Crystal  Method  Remark  Predicted optical band gap (Tauc) [eV]
Nb0.85Ti0.15O2.425 glass  ML-r²SCAN with HSE06's shift  a learned potential made the glass; this method failed a lab check  4.12